Surrogate-model predictions

compound, functional, remark, result
MgAu (100) [Pm3̄m] on TiSi (110) [Pnma], ML-predicted r2SCAN+rVV10, -, work of separation (WoS) 2.16 J m⁻²
Li₃N (101̄0) [P6/mmm] on CaWO₄ (101) [I4₁/a], ML-predicted r2SCAN+rVV10, -, work of separation (WoS) 1.17 J m⁻²
Hf (0001) [P6₃/mmc] on SrRuO₃ (010) [Pnma], ML-predicted r2SCAN+rVV10, -, work of separation (WoS) 6.02 J m⁻²
I-42d MgSiAs2(101) on Fm-3m SnF3(100), ML-predicted r2SCAN+rVV10, -, work of separation (WoS) 0.86 J m⁻²
LiPb (101̄1) [R3̄m] on RuAl (100) [Pm3̄m], ML-predicted r2SCAN+rVV10, -, work of separation (WoS) 3.56 J m⁻²
MgAg (111) [Pm3̄m] on CdBr₂ (0001) [P6₃mc] [4H polytype], ML-predicted r2SCAN+rVV10, this method failed a lab check: work of separation, work of separation (WoS) 0.33 J m⁻²
Co₂AlSi₂ (112̄0) [P3̄m1] on SiC₂N₄ (110) [Pn3̄m], ML-predicted r2SCAN+rVV10, this method failed a lab check: work of separation, work of separation (WoS) 0.7 J m⁻²
Pm-3m VIr3(100) on Fm-3m MgO(100), ML-predicted r2SCAN+rVV10, this method failed a lab check: work of separation, work of separation (WoS) 1.2 J m⁻²
WSi₂ (001) [I4/mmm] on HfTe₃ (001) [P2₁/m], ML-predicted r2SCAN+rVV10, -, work of separation (WoS) 0.95 J m⁻²
Ir (111) on a LiCl (110) substrate, ML-predicted r2SCAN+rVV10, this method failed a lab check: a work of adhesion's change between two substrates, interfacial cleavage energy 0.63 J m⁻²
Ru (0001) on a Ta₂O₅ (111) substrate, ML-predicted r2SCAN+rVV10, this method failed a lab check: a work of adhesion's change between two substrates, interfacial cleavage energy 1.54 J m⁻²
TiH₂ (101) [I4/mmm] on Mo₅Si₃ (101) [I4/mcm], ML-predicted r2SCAN+rVV10, -, work of separation (WoS) 3.04 J m⁻²
CdSe (100) [F4̄3m] on GaSb (100) [F4̄3m], ML-predicted r2SCAN+rVV10, -, work of separation (WoS) 1.04 J m⁻²
Ta₃AlC₂ (0001) [P6₃/mmc] on 6H SiC (0001)A, ML-predicted r2SCAN+rVV10, this method failed a lab check: work of separation, work of separation (WoS) 5.17 J m⁻²
I-42d CuBS2(110) on R-3c ZnCO3(10-14), ML-predicted r2SCAN+rVV10, -, work of separation (WoS) 0.64 J m⁻²
Rh (110) [Fm3̄m] on Co₂MnSi (211) [Fm3̄m], ML-predicted r2SCAN+rVV10, -, work of separation (WoS) 5.13 J m⁻²
Ce (001) on a CoSi (110) substrate, ML-predicted r2SCAN+rVV10, "this method has passed no lab check, and failed one on pairs that react", interfacial cleavage energy 3.25 J m⁻²
I4/m Ti5Se4(110) on Fm-3m Ca(111), ML-predicted r2SCAN+rVV10, -, work of separation (WoS) 1.22 J m⁻²
Ti₅Si₄ (001) [P4₁2₁2] on Ta₂Se (001) [P4/nmm], ML-predicted r2SCAN+rVV10, -, work of separation (WoS) 1.31 J m⁻²
WB (001) [I4₁/amd] on Pd₂Si (101̄0) [P6̄2m], ML-predicted r2SCAN+rVV10, -, work of separation (WoS) 3.48 J m⁻²
Ba₂SnO₄ (001) [I4/mmm] on Ge (111) [Fd3̄m], ML-predicted r2SCAN+rVV10, -, work of separation (WoS) 0.67 J m⁻²
TiRu (100) [Pm3̄m] on RbSmSe₂ (0001) [R3̄m], ML-predicted r2SCAN+rVV10, this method failed a lab check: work of separation, work of separation (WoS) 0.56 J m⁻²
TbAs (100) [Fm3̄m] on ZnCr₂O₄ (100) [Fd3̄m], ML-predicted r2SCAN+rVV10, this method failed a lab check: work of separation, work of separation (WoS) 1.97 J m⁻²
TiSi₂ (021) [Cmcm] on Au (100) [Fm3̄m], ML-predicted r2SCAN+rVV10, -, work of separation (WoS) 2.68 J m⁻²
WC (101̄0) [P6̄m2] on CoSn (101̄0) [P6/mmm], ML-predicted r2SCAN+rVV10, -, work of separation (WoS) 3.63 J m⁻²
LaGa₂ (101̄1) [P6/mmm] on SrS₂ (112) [I4/mcm], ML-predicted r2SCAN+rVV10, this method failed a lab check: work of separation, work of separation (WoS) 1.51 J m⁻²
NiSi₂ (110) [Fm3̄m] on Bi₄Si₃O₁₂ (110) [I4̄3d], ML-predicted r2SCAN+rVV10, this method failed a lab check: work of separation, work of separation (WoS) 0.81 J m⁻²
P6/mmm LaGa2(10-12) on C2/m CuAl(001), ML-predicted r2SCAN+rVV10, -, work of separation (WoS) 2.36 J m⁻²
Fd-3m HfMo2(111) on P4/mmm NbRu(101), ML-predicted r2SCAN+rVV10, -, work of separation (WoS) 5.13 J m⁻²
Fdd2 PdF4(010) on P-31m BaSb2O6(11-20), ML-predicted r2SCAN+rVV10, -, work of separation (WoS) 1.53 J m⁻²
Ca₄As₂O (101) [I4/mmm] on KErTe₂ (101̄1) [R3̄m], ML-predicted r2SCAN+rVV10, -, work of separation (WoS) 0.95 J m⁻²
Nb₂B₃ (010) [Cmcm] on TaNi₂ (110) [I4/mmm], ML-predicted r2SCAN+rVV10, -, work of separation (WoS) 4.37 J m⁻²